Neither calculated nor measured, every value below is a machine-learned model's estimate of what the named method would find. Some random noise has been added.

For the (Fe_Cd + F_Te) complex in cubic CdTe, the surrogate HSE binding energy E_b for neutral pair from neutral constituents (energy cost of separating the pair) is 0.31 eV.
According to surrogate HSE, the binding energy (energy cost of separating the pair) for neutral pair from neutral constituents for Se on O's site next to interstitial Na in anatase TiO2 (I41/amd) equals 0.20 eV.
Going by surrogate r²SCAN, the bulk-to-interface transfer energy (dopant energy at the best interface site minus that in the semiconductor) for an interstitial Ta atom at the interface of Ge(110) with an overlayer of Hf3Ge2 (remark: an idealized interface) should be about -3.3 eV.
Checked the surrogate HSE trapping energy (energy released when the neutral cluster binds one more neutral interstitial) for N at an interstitial site trapped by a single Ge3V defect in diamond cubic Si (Fd-3m) and got about 3.58 eV.
Checked the surrogate HSE binding energy E_b (positive if bound) for neutral pair from neutral constituents for interstitial Mn next to interstitial Na in HfO2 (Pca21) and got 1.36 eV.
